ML estimates for materials that may not exist (not simulated directly)

ML-r²SCAN run on In1 Pd1 Zr2 (space group P4/mmm, #123) finished: shear modulus = 39 GPa
ML-r²SCAN run on Au5 Ca1 Si2 (space group Immm, #71) finished: shear modulus = 25 GPa
ML-r²SCAN run on Ag4 Ca3 Mg9 Pt3 Sr4 (space group P-1, #2) finished: shear modulus = 17 GPa
ML-r²SCAN+U run on Ca3 Ni2 O6 (space group I4/mmm, #139) finished: shear modulus = 66 GPa